Na3Ta3W13S32 [P-6] by ML-DFT (r2SCAN) => r2SCAN high-frequency relative permittivity 8.3
NiPt3O6 [Cmmm] by ML-hybrid DFT (HSE06) => high-frequency relative permittivity 8.6